Estimates for ideal, clean interfaces

{"compound": "Be (0001) [P63/mmc] covered by Y5Ge3 (0001) [P63/mcm]", "method": "surrogate r²SCAN+rVV10", "work per unit area to separate the interface into two free surfaces [J m-2]": 2.15}